ML estimates for materials that may not exist

ML-r2SCAN+rVV10 gives the (100) surface of Ho2Te3Pd3Se6 in P21 an E_surf of 0.47 J/m². ML-r2SCAN gives the (131) surface of Sc6RuCu5 in Cmmm an E_surf of 1.48 J/m². ML-r2SCAN+rVV10 predicts that a (001)-oriented KMoS2 surface in P2/m has an E_surf of 0.59 J/m². ML-r2SCAN+rVV10 gives the (10-11) surface of Pd3CuZr8 in R-3 an E_surf of 2.08 J/m². ML-r2SCAN gives a (001)-oriented Mo6Ir3Pt3Rh4 surface in C2/m an E_surf of 2.40 J/m². ML-r2SCAN gives a (331)-oriented IrAlSn surface in F-43m an E_surf of 1.28 J/m². ML-r2SCAN predicts that a (103)-oriented Hg4TeSe3 surface in I-42m has an E_surf of 0.19 J/m². ML-r2SCAN+rVV10 gives a (100)-oriented Cs6Ta5ReOI2F32 surface in P1 an E_surf of 0.16 J/m². ML-r2SCAN gives the (103) surface of La2Mn2Fe3Sn7 in P4mm an E_surf of 0.84 J/m². ML-r2SCAN predicts that the (100) surface of TcZn15Sn16As24N8 in P1 has an E_surf of 0.69 J/m². ML-r2SCAN gives the (101) surface of NdPaC2 in P2/m an E_surf of 1.13 J/m². ML-r2SCAN gives a (100)-oriented Sc2Ni6B surface in Fm-3m an E_surf of 2.10 J/m². ML-r2SCAN+U+rVV10 gives a (110)-oriented K7Co7O16 surface in P-4 an E_surf of 0.58 J/m². ML-r2SCAN predicts that a (210)-oriented InCu2Au2 surface in P213 has an E_surf of 0.99 J/m². ML-r2SCAN predicts that a (100)-oriented Au3Hf2F14 surface in C2/m has an E_surf of 0.28 J/m². ML-r2SCAN predicts that a (011)-oriented Sc2NiAs surface in Amm2 has an E_surf of 1.38 J/m². ML-r2SCAN gives the (110) surface of Ac5Cr5Te6S4O5 in Cmm2 an E_surf of 0.75 J/m². ML-r2SCAN gives a (110)-oriented HfSi2O6 surface in P42/mnm an E_surf of 0.81 J/m². ML-r2SCAN gives a (100)-oriented BaMgAl3 surface in I4mm an E_surf of 0.81 J/m². ML-r2SCAN+rVV10 gives a (10-1)-oriented NaNdS2 surface in P1 an E_surf of 0.63 J/m². ML-r2SCAN gives the (10-11) surface of HgZnSeS in R3m an E_surf of 0.39 J/m². ML-r2SCAN+U predicts that a (100)-oriented manganese tungstate surface in P213 has an E_surf of 0.51 J/m². ML-r2SCAN gives a (10-11)-oriented Pd2Pt surface in P-62m an E_surf of 1.74 J/m². ML-r2SCAN gives a (31-1)-oriented Ho2V2C3 surface in C2/m an E_surf of 1.62 J/m². ML-r2SCAN predicts that a (001)-oriented CuFeInO4 surface in P2/m has an E_surf of 0.71 J/m². ML-r2SCAN predicts that a (001)-oriented FeBeGe surface in I4mm has an E_surf of 1.54 J/m². ML-r2SCAN predicts that a (102)-oriented MnCaO3·H2O surface in Amm2 has an E_surf of 0.66 J/m². ML-r2SCAN gives a (111)-oriented Zr2Sb surface in P42/mnm an E_surf of 1.41 J/m². ML-r2SCAN gives the (112) surface of LaIr2Zn2 in I4/mmm an E_surf of 1.34 J/m². ML-r2SCAN predicts that a (10-11)-oriented Sc2Ga4O9 surface in P63/mcm has an E_surf of 1.39 J/m². ML-r2SCAN+rVV10 gives the (21-34) surface of In3AlO6 in R-3 an E_surf of 1.61 J/m². ML-r2SCAN predicts that the (211) surface of CaMg12Cd3S16 in I-43m has an E_surf of 0.82 J/m².